Task: estimate the ML-HSE06 hybrid DFT result for a missing nitrogen atom in YSi2N3 (#62) (remark: further charges may be stable).
Answer: (+/0) thermodynamic transition level above the valence band edge 2.3 eV

Task: estimate the ML-r2SCAN meta-GGA result for the (100) surface plane of FrUNbO6 (#14).
Answer: E_surf 0.3 J/m2

Task: estimate the ML-r2SCAN meta-GGA result for crystalline PdZr on an a-HfSiO4 substrate (remark: a learned potential made the glass; this method failed a lab check).
Answer: EWF 4.0 eV

Task: estimate the ML-r2SCAN meta-GGA result for the (110) surface plane of Be3ZnNi2Ir2 (#26).
Answer: H2O adsorption energy (r2SCAN) -0.8 eV

Task: estimate the ML-r2SCAN meta-GGA result for CsIrAs2Se6 (#12).
Answer: electron effective mass 0.4 m_e

Q: What does an ML model of a dielectric-dependent hybrid with spin–orbit coupling give for LaSc0.5In0.5O3/Sr0.5Pb0.5ZrO3 on K0.5Na0.5TaO3(001) (remark: this method failed a lab check)?
A: The conduction-band edge of Sr0.5Pb0.5ZrO3 above that of LaSc0.5In0.5O3 is -1.6 eV.

Task: estimate the ML-HSE06 with spin–orbit coupling result for the junction between In0.5625Al0.1875Ga0.25As and Sn, strained to InP (001) (remark: this method failed a lab check).
Answer: valence-band edge of In0.5625Al0.1875Ga0.25As above that of Sn -0.6 eV

Task: estimate the ML-r2SCAN meta-GGA result for CdZn2(PO4)2 (#2).
Answer: effective mass of a hole (m*h) 4 m_e

Q: What does ML-r2SCAN+rVV10 give for melt-quenched amorphous SbTeSeS (atomic ratio Sb:Te:Se:S = 56:13:7:24) (remark: a learned potential made the glass)?
A: The ΔEf is 0.0 eV/atom.

Q: What does ML-r2SCAN with hybrid band edges give for an a-LaO1.09N0.27/ML MoSe2 stack (remark: a learned potential made the glass; this method failed a lab check)?
A: The electron tunneling barrier is 2.4 eV.

Q: What does ML-r2SCAN meta-GGA give for Ni2Si on top of diamond(111)?
A: The interfacial energy is 3.5 J/m2.

Task: estimate the ML-r2SCAN+rVV10 result for Te8H12N6NiO6 (#14).
Answer: shear modulus 13 GPa

Q: What does ML-r2SCAN+rVV10 give for the (0001) surface plane of Ba2CaH6 (#164)?
A: The ionization energy is 3.9 eV.

Task: estimate the ML-r2SCAN meta-GGA result for Y2Ru2V2C (C2/m).
Answer: predicted bandgap 0.0 eV

Task: estimate the ML-r2SCAN with HSE06 band edges result for the zinc self-interstitial in Ca2ZnP2 (#11) (at the allowed chemical potentials that minimize its formation energy) (remark: further charges may be stable).
Answer: ΔHf (EF = E_VBM + Eg/2) 2.1 eV

Task: estimate the ML-HSE06 with spin–orbit coupling result for the junction between ZnTe and HgZnTe (Hg fraction 0.625), strained to GaSb (001) (remark: this method failed a lab check).
Answer: conduction-band edge of Hg0.625Zn0.375Te above that of ZnTe -1.1 eV